# Learned estimates of DFT results for materials that may not exist

When the (110) facet of NaSbF₄ (space group P2₁3, No. 198) (from the bulk band edges) is calculated with ML-DFT-HSE06, the ionization energy is 8.03 eV. We ran ML-DFT-r2SCAN on a HfC/AlN(101̄0) stack and found that its interface energy is 2.55 J/m². When Na10H14O3 (space group P21) is calculated with ML-DFT-HSE06, the predicted band gap is 4.97 eV. When Cu(001) on LiGaO₂(100) is calculated with ML-r²SCAN+rVV10 with HSE06 band edges, the electron barrier is 1.84 eV. We ran ML-DFT-r2SCAN on the amorphous SiO₂/HfO₂ interface modified by an oxide layer of 50 at.% Na and 50 at.% Ge on a cation basis (remark: a learned potential made the glass; this method failed a lab check; the HfO2 is largely crystalline) and found that its threshold shift is -0.874 V. When the LaAlₓLu₁₋ₓO₃ (x = 0.5)–SrₓPb₁₋ₓTiO₃ (x = 0.5) heterointerface on a (001) SrHf₀.₇₅Ti₀.₂₅O₃ substrate is calculated with an ML model of a dielectric-dependent hybrid + SOC (remark: this method failed a lab check), the electron barrier from the first layer into the second is -3.16 eV. When Sn₂Sr₃O₇ (space group Cmmm, No. 65) is calculated with ML-r²SCAN+rVV10 (remark: without LO-TO splitting), the top optical phonon is 778 cm-1. We ran ML-DFT-HSE06 on N substituting for O in MoMgTeO₆ (space group P2₁2₁2, No. 18) (remark: further charges may be stable) and found that its transition level above valence band (+1/0) is 1.25 eV. When FeSi(110) covered by cubic BN(100) is calculated with ML-r²SCAN+rVV10 with HSE06 band edges, the valence offset (film less substrate) is -1.84 eV. We ran ML-DFT-r2SCAN on ordered RbGa₀.₅Al₀.₅Sn₂ (space group Cc, No. 9) and found that its energy of formation is -0.22 eV/atom. When Nb₃Te₄(101̄0) on RbErS₂(101̄4) is calculated with ML-r²SCAN+rVV10 with HSE06 band edges (remark: this method failed a lab check; 4f levels left out), the electron barrier is 0.75 eV. We ran ML-r²SCAN+rVV10 on TaO2At (space group Cmcm) and found that its predicted band gap is 0.46 eV. When Al(110) on CaS(100) is calculated with ML-r²SCAN+rVV10 (remark: this method failed a lab check), the work of separation is 0.59 J/m². When monolayer InSe contacted by ZrN(100) is calculated with ML-r²SCAN+rVV10 with HSE06 band edges (remark: this method failed a lab check), the electron barrier is 0.26 eV. When a neutral Te vacancy in CdGe₅Te₆ (space group P3m1, No. 156) (tellurium-rich environment) is calculated with ML-r²SCAN+rVV10, the defect formation energy is 1.74 eV. We ran ML-DFT-r2SCAN on AgNaCS₃ (space group Pcca, No. 54) and found that its hole mass is 1.53 m_e.